Within ML-r2SCAN, ZnO(0001) covered by ZrC is found to have an interface energy per unit area of -3.65 J m⁻².
Within ML-r2SCAN+rVV10 with HSE06 band edges, NbS2/1L-h-BN (remark: this method failed a lab check) is found to have an electron injection barrier of 3.93 eV.
Si2O3(SO3) (C2/m) was studied in ML-r2SCAN+rVV10, where its conduction-band effective mass equals 1.27 m_0.
Within ML-r2SCAN+rVV10, rhodium tantalum boride (Rh2TaB) (Fm-3m) is found to have an enthalpy of formation of -0.35 eV atom⁻¹.
the junction between InAs0.5625P0.4375 and Cd0.125Mg0.875Se, strained to In0.8125Al0.1875Sb (001) was studied in ML-HSE06 + spin-orbit coupling (remark: this method failed a lab check), where its CBM of Cd0.125Mg0.875Se relative to InAs0.5625P0.4375 equals 1.08 eV.
The neutral O vacancy (V(O)) in Sc2Ta2Sb2NO9 (P4/mmm) (O-rich) was studied in ML-r2SCAN, where its E_f equals 4.50 eV.
The (102) surface of Sr2P2S6 (P21/c) was studied in ML-r2SCAN+rVV10, where its surface energy σ equals 0.38 J m⁻².
Within ML-r2SCAN, a-Si35.2Zr4.4O23N37.5 (remark: a learned potential made the glass) is found to have a static dielectric constant ε0 of 8.4.
NH4Ga4F12 (P3m1) was studied in ML-r2SCAN, where its unscreened plasma frequency equals 2.43 eV.
LaMg2ScAlBO8 (C2) was studied in ML-r2SCAN (remark: without LO-TO splitting), where its highest optical phonon frequency at Γ equals 1007 cm-1.
a-Si18.2Al18.2O63.6 was studied in an ML model of a learned potential, where its density equals 2.48 g/cm³.
Hf(0001) bonded to TiSi-terminated Ti5Si3(0001) was studied in ML-r2SCAN+rVV10 (remark: this method failed a lab check), where its interfacial work of separation equals 3.86 J m⁻².
Within ML-r2SCAN, Fr2LaSnAs2PS10 (P21/m) is found to have a high-frequency dielectric constant ε∞ (r2SCAN) of 4.94.
The (201) surface of Ba3PdZn2 (Pnma) was studied in ML-r2SCAN, where its surface energy σ equals 0.44 J m⁻².
Within ML-HSE06, the (10-10) facet of indium platinum protactinium oxide (InPtPaO6) (P-31c) (from the bulk band edges) is found to have an ionisation energy of 6.73 eV.
Re(0001) on TiSi-ended Ti5Si3(10−11) (Mn5Si3 structure) was studied in ML-r2SCAN+rVV10 (remark: this method failed a lab check), where its interfacial work of separation equals 4.29 J m⁻².
Within ML-r2SCAN, quasi-harmonic to first order, intermetallic Sc4Ni3Ga (R-3m) is found to have a mean linear thermal expansion coefficient at room temperature from r2SCAN of 13.6 ppm/°C.
A single aluminum impurity atom in body-centered tetragonal In was studied in ML-r2SCAN, where its E_sol relative to the pure solute element equals 0.55 eV.
a MoSe2(0001) (P63/mmc)/Bi2In4S9(100) (P21/m) junction was studied in ML-r2SCAN+rVV10 with HSE06 band edges, where its VBM of MoSe2 relative to Bi2In4S9 equals 1.65 eV.
the GaN–Sc0.7Al0.3O1.09N0.27 interface was studied in ML-r2SCAN with hybrid band edges (remark: a learned potential made the glass; this method failed a lab check), where its conduction-edge offset (Sc0.7Al0.3O1.09N0.27 relative to GaN) equals 1.56 eV.
Within ML-r2SCAN, (In,Sm)Ox-inserted amorphous SiO2/HfO2 at a cation dose of 10.9×10¹⁴ cm⁻² (50% In, 50% Sm) (remark: a learned potential made the glass; this method failed a lab check; the HfO2 is largely crystalline) is found to have a ΔVth of -0.321 V.
Within ML-r2SCAN with hybrid band edges, the GaN–Zn0.7Ti0.3O1.11N0.12 interface (remark: a learned potential made the glass; this method failed a lab check) is found to have a conduction-edge offset (Zn0.7Ti0.3O1.11N0.12 relative to GaN) of 0.51 eV.
AuGa on AlN(0001) was studied in ML-r2SCAN, where its interface energy per unit area equals 1.65 J m⁻².
Within ML-r2SCAN with HSE06 band edges, Sn on BP(001) (remark: this method failed a lab check) is found to have an electron injection barrier of 1.02 eV.
Pm-3m SrTiO3(100) on I41/amd ThCl4(100) was studied in ML-r2SCAN+rVV10 (remark: this method failed a lab check), where its interfacial work of separation equals 0.60 J m⁻².
Within ML-r2SCAN with hybrid band edges, the Si–Hf0.6Ca0.4O1.6 interface (remark: a learned potential made the glass; this method failed a lab check) is found to have a conduction-edge offset (Hf0.6Ca0.4O1.6 relative to Si) of 1.65 eV.
The (0 1 0) facet of CaInSbTe (Pca21) was studied in ML-r2SCAN+rVV10, where its surface energy σ equals 0.41 J m⁻².
Within ML-r2SCAN, a-B36.7Ge2.8O60.6 (remark: a learned potential made the glass) is found to have a static dielectric constant ε0 of 3.67.
intermetallic ZrZn2 (P6/mmm) was studied in ML-r2SCAN, where its predicted energy gap equals 0.00 eV.
Within ML-HSE06, rubidium magnesium phosphide (RbMgP) (P4/nmm) is found to have a clamped-ion dielectric permittivity ε(∞) of 5.42.
Sc2C(10-10) (P-3m1)/GaGeTe(0001) (R-3m) was studied in ML-r2SCAN+rVV10 with HSE06 band edges (remark: this method failed a lab check), where its electron injection barrier equals 0.53 eV.
Within ML-r2SCAN, the (0 1 0) facet of intermetallic La4Pt3Ag (Pmm2) is found to have a work function Φ of 2.78 eV.